Estimates for ideal, clean interfaces

film of AlB2(10-11) on TiTc(100)
functional: ML-estimated r2SCAN+rVV10
ideal work of separation: 4.79 J m⁻²

film of PdSb2(111) on Sc2C(0001)
functional: ML-estimated r2SCAN+rVV10
ideal work of separation: 2.59 J m⁻²

film of Ir(100) on MgB9N(01-15)
functional: ML-estimated r2SCAN+rVV10
remark: this method failed a lab check: work of separation
ideal work of separation: 4.44 J m⁻²

I-43d Y2C3(100) on C2/m CuAl(001)
functional: ML-estimated r2SCAN+rVV10
ideal work of separation: 2.66 J m⁻²

film of YZn(110) on Ag3Sn(100)
functional: ML-estimated r2SCAN+rVV10
ideal work of separation: 2.12 J m⁻²

film of Sr3V2O8(01-12) on Sr2TiO4(001)
functional: ML-estimated r2SCAN+rVV10
ideal work of separation: 0.77 J m⁻²

film of YMg(110) on hexagonal MoS2(0001)
functional: ML-estimated r2SCAN+rVV10
remark: this method failed a lab check: work of separation
ideal work of separation: 1.37 J m⁻²

film of Nb(110) on TaSe3(10-1)
functional: ML-estimated r2SCAN+rVV10
ideal work of separation: 2.44 J m⁻²

Fe(110) on NbSi2(0001) (C40 structure)
functional: ML-estimated r2SCAN+rVV10
remark: this method has passed no lab check, and failed one on pairs that react
ideal work of separation: 4.5 J m⁻²

film of Mo3Te4(01-12) on Sc2S3(001)
functional: ML-estimated r2SCAN+rVV10
remark: this method failed a lab check: work of separation
ideal work of separation: 0.53 J m⁻²

Ga(010) on top of Ti-terminated Ti5Si3(10−11)
functional: ML-estimated r2SCAN+rVV10
remark: this method has passed no lab check, and failed one on pairs that react
ideal work of separation: 3.11 J m⁻²

film of ZnF2(100) on ScVO4(110)
functional: ML-estimated r2SCAN+rVV10
ideal work of separation: 1.72 J m⁻²

Pm-3m CoAl(100) on I-42d ZnCN2(100)
functional: ML-estimated r2SCAN+rVV10
remark: this method failed a lab check: work of separation
ideal work of separation: 1.99 J m⁻²

I4/mmm La2BiO2(101) on Pnnm OsAs2(010)
functional: ML-estimated r2SCAN+rVV10
remark: this method failed a lab check: work of separation
ideal work of separation: 1.29 J m⁻²

film of Sr3BiN(110) on cubic C(100)
functional: ML-estimated r2SCAN+rVV10
ideal work of separation: 1.38 J m⁻²

film of VNi3(101) on MgGeO3(110)
functional: ML-estimated r2SCAN+rVV10
remark: this method failed a lab check: work of separation
ideal work of separation: 1.65 J m⁻²